# Predictions of a model fitted to DFT for known or invented materials

Zn3CdTe4 (space group I-42m); ML-GW (G₀W₀@r2SCAN); predicted band gap with SOC: 2.03 eV
Rb3Nb3O6(BO3)2 (space group P31m); ML-r2SCAN meta-GGA; ionic dielectric constant: 17.7
FeCuP2O6 (space group C2/c); ML-r2SCAN shifted to the HSE06 gap; direct absorption onset at α = 10 μm⁻¹: 5.00 eV
Ca2VGaSn2O6 (space group C2); ML-r2SCAN+U; transverse sound velocity: 2.83 km/s
Ag2InSbSe4 (space group P-1); ML-r2SCAN+rVV10; predicted smallest direct band-gap energy E_g,dir: 0.97 eV
MgCoN4O12 (space group C2/c); ML-r2SCAN+U; vibrational Helmholtz free energy at 200 K: 96.3 meV/atom
CaIn2O4 (space group P4_122); ML-r2SCAN meta-GGA; vibrational Helmholtz free energy at 298 K: 29 meV/atom
Zr2Zn2As (space group P-3m1); ML-r2SCAN meta-GGA; net spin moment: 0.000 Bohr magnetons per atom
Eu2Cr2O7 (space group C2/m); ML-r2SCAN+U; Poisson's ratio ν: 0.353
MgBi4Po (space group Amm2); ML-r2SCAN meta-GGA; cohesive energy with SOC: 1.79 eV per atom
C4H4W2N2O6 (space group Pbca); ML-r2SCAN+rVV10; hole density-of-states effective mass: 5.4 m_e
Ni6Fe2O9 (space group P-31m), for T = 300 K; ML-r2SCAN+U; κ_lat (grain size 100 nm): 7.4 W/(m K)
Sc3Sb2S (space group Immm); ML-r2SCAN meta-GGA; vibrational Helmholtz free energy at 50 K: 31.2 meV/atom
ordered Hg0.5Zn0.5SiAs2 (space group I-4); ML-r2SCAN meta-GGA; maximum thickness-shear electromechanical coupling coefficient k²: 0.3 %
SrAl2SeO6 (space group C2/c), for T = 300 K; ML-r2SCAN meta-GGA; phonon frequency below which 90% of the heat is carried: 209 cm⁻¹
Ca21La7Mg3ScPt16 (space group Pc); ML-r2SCAN meta-GGA; imaginary part of the dielectric constant due to interband transitions at 0.5 eV: 68